Approximate values from a learned model for real and hypothetical materials (not calculations).

We ran ML-r²SCAN+rVV10 on amorphous Sn₁₈.₈Ga₈.₅Zn₆.₃Zr₃.₃O₆₃.₂ (remark: a learned potential made the glass) and found that its E_form is -1.96 eV/atom.
We ran ML-r2SCAN on AuGaSn (space group P-1) and found that its Drude plasma frequency is 6.13 eV.
When a dilute Ni impurity in face-centered cubic ruthenium is calculated with ML-r2SCAN, the heat of solution ΔH_sol from the pure element is 0.38 eV.
We ran ML-r²SCAN on a learned potential's paths on Sc migration by the vacancy mechanism in Sc2Ti2O7 (space group Fd-3m) (charge: 3, path: the easiest) and found that its barrier height for migration is 1.77 eV.